ML estimates (not first-principles results):

## In0.125Al0.6875Ga0.1875P/AlAs0.125P0.875 on In0.25Ga0.75P(110)
ML-HSE06 + spin-orbit coupling results
remark: this method failed a lab check
electron barrier from the first layer into the second: -0.2 eV

## InP/Ge on GaAs(001)
ML-HSE06 + spin-orbit coupling results
remark: this method failed a lab check
electron barrier from the first layer into the second: 0.1 eV

## In0.125Al0.6875Ga0.1875P/Al0.875In0.125P heterojunction grown on In0.5625Al0.4375P(001)
ML-HSE06 + spin-orbit coupling results
remark: this method failed a lab check
electron barrier from the first layer into the second: -0.1 eV

## Ga0.4375In0.5625As/In0.5625Al0.4375As0.75P0.25 heterojunction grown on GaAs(001)
ML-HSE06 + spin-orbit coupling results
remark: this method failed a lab check
electron barrier from the first layer into the second: 0.6 eV

## Ga0.0625Al0.9375Sb/In0.75Ga0.25As0.1875P0.8125 heterojunction grown on In0.55Ga0.45As(001)
ML-HSE06 + spin-orbit coupling results
remark: this method failed a lab check
electron barrier from the first layer into the second: -0.6 eV

## Mg0.875Hg0.125S/Si0.5Ge0.375Sn0.125 heterojunction grown on Si0.25Ge0.75(110)
ML-HSE06 + spin-orbit coupling results
remark: this method failed a lab check
electron barrier from the first layer into the second: -0.2 eV

## CdS0.4375Se0.3125Te0.25/Mg0.6875Cd0.3125Se heterojunction grown on ZnTe(001)
ML-HSE06 + spin-orbit coupling results
remark: this method failed a lab check
electron barrier from the first layer into the second: 0.7 eV

## InP0.3125As0.6875/In0.0625Ga0.9375As0.3125Sb0.6875 heterojunction grown on GaSb(001)
ML-HSE06 + spin-orbit coupling results
remark: this method failed a lab check
electron barrier from the first layer into the second: 0.4 eV

## Ge0.625Si0.375/Ge0.5Si0.5 heterojunction grown on Ge(001)
ML-HSE06 + spin-orbit coupling results
remark: this method failed a lab check
electron barrier from the first layer into the second: -0.1 eV

## GaAs0.375P0.25Sb0.375/ZnS0.25Se0.625Te0.125 heterojunction grown on GaAs(001)
ML-HSE06 + spin-orbit coupling results
remark: this method failed a lab check
electron barrier from the first layer into the second: -0.1 eV

## Zn0.3125Cd0.6875S/In0.1875Al0.8125P on GaAs(001)
ML-HSE06 + spin-orbit coupling results
remark: this method failed a lab check
electron barrier from the first layer into the second: 0.4 eV

## In0.8125Al0.1875As0.4375Sb0.5625/GaSb heterojunction grown on GaSb(001)
ML-HSE06 + spin-orbit coupling results
remark: this method failed a lab check
electron barrier from the first layer into the second: 0.4 eV

## Ga0.625In0.375Sb/InP0.1875As0.8125 heterojunction grown on InP(001)
ML-HSE06 + spin-orbit coupling results
remark: this method failed a lab check
electron barrier from the first layer into the second: -0.7 eV

## Sn0.09375Ge0.90625/Sn0.03125Ge0.96875 heterojunction grown on Si0.0625Ge0.9375(001)
ML-HSE06 + spin-orbit coupling results
remark: this method failed a lab check
electron barrier from the first layer into the second: 0.0 eV

## Al0.0625Ga0.9375As0.5625Sb0.4375/Al0.8125In0.1875Sb heterojunction grown on GaSb(001)
ML-HSE06 + spin-orbit coupling results
remark: this method failed a lab check
electron barrier from the first layer into the second: 0.9 eV

## In0.375Ga0.625As0.6875Sb0.3125/Ga0.5625Al0.4375As heterojunction grown on GaP(001)
ML-HSE06 + spin-orbit coupling results
remark: this method failed a lab check
electron barrier from the first layer into the second: 0.4 eV

## Ge0.75Si0.25/Ge0.78125Si0.21875 heterojunction grown on Si(001)
ML-HSE06 + spin-orbit coupling results
remark: this method failed a lab check
electron barrier from the first layer into the second: 0.0 eV

## Ge0.46875Si0.53125/Si0.625Ge0.25Sn0.125 heterojunction grown on Si0.59375Ge0.40625(001)
ML-HSE06 + spin-orbit coupling results
remark: this method failed a lab check
electron barrier from the first layer into the second: -0.1 eV

## CdSe0.5625S0.4375/ZnTe heterojunction grown on GaSb(001)
ML-HSE06 + spin-orbit coupling results
remark: this method failed a lab check
electron barrier from the first layer into the second: 1.3 eV

## Ga0.8125Al0.1875As/Al0.5Ga0.5As0.6875Sb0.3125 heterojunction grown on GaP(110)
ML-HSE06 + spin-orbit coupling results
remark: this method failed a lab check
electron barrier from the first layer into the second: -0.3 eV

## Hg0.5625Zn0.1875Cd0.25Te/Hg0.0625Cd0.4375Mg0.5Te on MgTe(001)
ML-HSE06 + spin-orbit coupling results
remark: this method failed a lab check
electron barrier from the first layer into the second: 1.0 eV

## Ge0.28125Si0.71875/Ge0.75Si0.25 heterojunction grown on Si0.25Ge0.75(001)
ML-HSE06 + spin-orbit coupling results
remark: this method failed a lab check
electron barrier from the first layer into the second: 0.5 eV

## Cd0.4375Mg0.5625S0.4375Te0.5625/MgS0.3125Se0.1875Te0.5 heterojunction grown on InP(001)
ML-HSE06 + spin-orbit coupling results
remark: this method failed a lab check
electron barrier from the first layer into the second: 0.6 eV

## Sb/In0.125Al0.4375Ga0.4375As heterojunction grown on GaAs(110)
ML-HSE06 + spin-orbit coupling results
remark: this method failed a lab check
electron barrier from the first layer into the second: 0.4 eV

## Si0.03125Ge0.96875/Hg0.375Zn0.625S on Si0.28125Ge0.71875(001)
ML-HSE06 + spin-orbit coupling results
remark: this method failed a lab check
electron barrier from the first layer into the second: -0.5 eV

## Ge/Ga0.125Al0.875As heterojunction grown on In0.125Al0.875As(001)
ML-HSE06 + spin-orbit coupling results
remark: this method failed a lab check
electron barrier from the first layer into the second: 0.2 eV

## Ge0.96875Si0.03125/Sn0.0625Ge0.9375 heterojunction grown on Si(001)
ML-HSE06 + spin-orbit coupling results
remark: this method failed a lab check
electron barrier from the first layer into the second: -0.1 eV

## Al0.8125Ga0.1875As0.9375P0.0625/In0.8125Al0.0625Ga0.125As0.25P0.75 heterojunction grown on ZnSe0.9375Te0.0625(110)
ML-HSE06 + spin-orbit coupling results
remark: this method failed a lab check
electron barrier from the first layer into the second: -0.3 eV

## Ga0.6875In0.3125Sb/In0.875Ga0.125As0.875Sb0.125 heterojunction grown on GaSb(110)
ML-HSE06 + spin-orbit coupling results
remark: this method failed a lab check
electron barrier from the first layer into the second: -0.9 eV

## In0.75Al0.25As0.875Sb0.125/In0.75Ga0.25As on InAs(001)
ML-HSE06 + spin-orbit coupling results
remark: this method failed a lab check
electron barrier from the first layer into the second: -0.3 eV

## InAs/InSb0.1875As0.8125 heterojunction grown on InAs0.9375Sb0.0625(110)
ML-HSE06 + spin-orbit coupling results
remark: this method failed a lab check
electron barrier from the first layer into the second: 0.1 eV

## GaAs0.75P0.25/GaAs on GaAs(110)
ML-HSE06 + spin-orbit coupling results
remark: this method failed a lab check
electron barrier from the first layer into the second: -0.1 eV